Estimates from a network trained on simulations for possibly hypothetical materials (not calculations):

According to ML-r²SCAN+rVV10, a neutral O vacancy in Al2(SeO3)(SeO4)(TeO3) (P21/c) (O-rich) has a formation energy of 1.88 eV.

At the ML-DFT-r2SCAN level, a neutral vacant O site in NaZn<sub>4</sub>(BO<sub>3</sub>)<sub>3</sub> (P2/c) (oxygen chemical potential at its upper limit) shows a formation energy of 4.99 eV.

According to ML-DFT-r2SCAN, a neutral vacant N site in SrTiN<sub>2</sub> (P4/nmm) (nitrogen chemical potential at its upper limit) has a formation energy of 3.11 eV.

At the ML-DFT-r2SCAN level, a neutral vacant Pr site in Pr<sub>3</sub>Mg<sub>4</sub>Tl<sub>4</sub> (Immm) (praseodymium chemical potential at its upper limit) shows a formation energy of 2.60 eV.

At the ML-r²SCAN+U level, a neutral vacant Cr site in CsCr<sub>3</sub>O<sub>8</sub> (P-3m1) (chromium chemical potential at its upper limit) shows a formation energy of 8.31 eV.

According to ML-DFT-r2SCAN, a neutral Te vacancy in KTlGeTe5 (I4/mcm) (Te-rich) has a formation energy of 0.51 eV.

According to ML-DFT-r2SCAN, a neutral vacant O site in MgSc<sub>6</sub>SiO<sub>12</sub> (R-3) (oxygen chemical potential at its upper limit) has a formation energy of 6.74 eV.

According to ML-DFT-r2SCAN, a neutral O vacancy in Tl2ZrO3 (Pnma) (O-rich) has a formation energy of 4.50 eV.

At the ML-DFT-r2SCAN level, a neutral vacant O site in CuAl<sub>2</sub>Si<sub>2</sub>O<sub>7</sub>I<sub>2</sub> (Pnma) (oxygen chemical potential at its upper limit) shows a formation energy of 5.23 eV.

At the ML-DFT-r2SCAN level, a neutral vacant O site in SrSnO<sub>3</sub> (R-3) (oxygen chemical potential at its upper limit) shows a formation energy of 4.62 eV.

At the ML-r²SCAN+rVV10 level, a neutral vacant Ag site in Cs<sub>12</sub>Ag<sub>6</sub>AsTa<sub>5</sub>S<sub>24</sub> (F222) (silver chemical potential at its upper limit) shows a formation energy of 1.31 eV.

According to ML-DFT-r2SCAN, a neutral vacant N site in Be<sub>3</sub>Hf<sub>2</sub>N<sub>4</sub> (P6<sub>3</sub>/mmc) (nitrogen chemical potential at its upper limit) has a formation energy of 4.35 eV.